At the ML-r²SCAN+rVV10 level, K2PrUTe4 in P2/m shows a distance to the next valence band of its spin of 0.02 eV.
At the ML-r²SCAN+rVV10 level, InBi$_{9}$Te$_{10}$Pb$_{14}$ in Cmcm, No. 63 shows a highest plasma frequency of 3.2 eV.